{"compound": "a-Fe–Ti–Hf–B (75 at.% Fe, 5 at.% Ti, 3 at.% Hf and 17 at.% B)", "method": "ML-r²SCAN", "remark": "a learned potential made the glass; the modulus is about 15% above a fully relaxed glass's", "Young's modulus [GPa]": 160}